Machine-learning estimates, not calculations

Calculations on the F_Se-In_Zn pair in zinc-blende ZnSe with surrogate HSE06 (remark: shallow levels aren't counted) yield a +2/0 level below the conduction band minimum of 0.84 eV.
Calculations on O on the C sublattice next to N substituting for C in diamond (C) with surrogate HSE06 (remark: shallow levels aren't counted) yield a transition level below conduction band (0/-1) of 1.88 eV.
Calculations on one Mg atom in place of a host Sn atom paired with one Sr atom in place of a host Sn atom at nearest-neighbour distance in rutile SnO2 with ML-predicted HSE06 (remark: shallow levels aren't counted) yield a ε(-3/-4) measured down from the conduction band edge of 0.16 eV.
With ML-HSE06, we obtain for vanadium in an interstitial position next to magnesium substituting for titanium in anatase titanium(IV) oxide (I41/amd, #141) (remark: shallow levels aren't counted) a (1+/0) defect level below the bottom of the conduction band of 0.76 eV.
Calculations on substitutional Be on the W site paired with Co at an interstitial site at nearest-neighbour distance in bulk 2H-WS2 with surrogate HSE06 (remark: shallow levels aren't counted) yield a 0/-1 transition level relative to the CBM (downward) of 1.39 eV.
With estimated HSE06, we obtain for a single S atom replacing Si as a nearest neighbour of interstitial Cr in silicon (remark: shallow levels aren't counted) a +2/+1 transition level relative to the CBM (downward) of 1.04 eV.
With surrogate HSE06, we obtain for potassium at a silicon site beside an arsenic atom occupying an oxygen site in alpha-quartz SiO2 (P3221) (remark: shallow levels aren't counted) an energy of the -2/-3 transition below the conduction band bottom of 1.83 eV.
With estimated HSE06, we obtain for one Fe atom in place of a host Hf atom with an interstitial Li atom as its nearest neighbour in monoclinic HfO2 (remark: shallow levels aren't counted) a +2/+1 thermodynamic level below the CBM of 5.3 eV.
Calculations on the Sn-on-Ge substitution directly beside the Ru_Si substitutional defect in zinc-blende SiGe (F-43m) (an ordered alloy) with estimated HSE06 (remark: shallow levels aren't counted) yield a +1/0 thermodynamic level below the CBM of 0.59 eV.
With surrogate HSE06, we obtain for a complex of Ti at an Al site and a F interstitial in α-Al2O3 (remark: shallow levels aren't counted) a E_C − ε(-1/-2) of 1.46 eV.
Calculations on Ge on Be's site next to Sc on Be's site in wurtzite BeO with ML-estimated HSE06 (remark: shallow levels aren't counted) yield a +3/+1 transition level relative to the CBM (downward) of 5.36 eV.
Calculations on one Si atom in place of a host Ga atom as a nearest neighbour of Nb on the Ga sublattice in β-Ga2O3 (C2/m) with ML-estimated HSE06 (remark: shallow levels aren't counted) yield a E_C − ε(+2/+1) of 0.89 eV.
Calculations on S on O's site next to Te on O's site in rutile GeO2 (P42/mnm) with ML-HSE06 (remark: shallow levels aren't counted) yield a distance of the +1/0 level below the conduction band of 2.08 eV.